Surrogate-model predictions

o-HfO2 (Pca21), Fe_Hf–Sr_Hf
functional: surrogate HSE06 hybrid DFT
binding energy (positive if they attract) (Fe_Hf(-2) + Sr_Hf(-2) → Fe_Hf–Sr_Hf(-4)): -0.47 eV

beta-Ga2O3, B_Ga–Be_Ga
functional: surrogate HSE06 hybrid DFT
binding energy (positive if they attract) (B_Ga(+1) + Be_Ga(0) → B_Ga–Be_Ga(+1)): 0.38 eV

cubic GaAs, P_Ga–Mn_i
functional: ML-estimated HSE06 hybrid DFT
binding energy (positive if they attract) (Fermi level at the valence band's top): -0.85 eV

monoclinic ZrO2 (P21/c), As on Zr's site next to Sr on Zr's site
functional: estimated HSE06 hybrid DFT
binding energy (positive if they attract) (As_Zr(-1) + Sr_Zr(-2) → As_Zr–Sr_Zr(-3)): 0.05 eV

monoclinic InGaZnO4 (P2/m), Mg_In–W_In, ordered alloy phase
functional: ML-predicted HSE06 hybrid DFT
binding energy (positive if they attract) (Fermi level at the conduction band's bottom): 0.37 eV

B3 AlAs, C_As–K_Al
functional: ML-predicted HSE06 hybrid DFT
binding energy (positive if they attract) (between neutral defects): 0.82 eV

2H-MoS2 (P63/mmc), Mg_Mo–Va_Mo
functional: ML-HSE06 hybrid DFT
binding energy (positive if they attract) (Mg_Mo(-2) + v_Mo(-1) → Mg_Mo–v_Mo(-3)): 0.74 eV

wurtzite AlN, Fe_Al–Ge_Al
functional: ML-HSE06 hybrid DFT
binding energy (positive if they attract) (Fe_Al(-1) + Ge_Al(+1) → Fe_Al–Ge_Al(0)): 0.62 eV